Learned estimates of DFT results for possibly hypothetical materials

With ML-DFT (r2SCAN), we obtain for NiPd2Bi4 [C2/m] a product of resistivity and electron mean free path along the most favourable axis of 11 ×10⁻¹⁶ Ω m².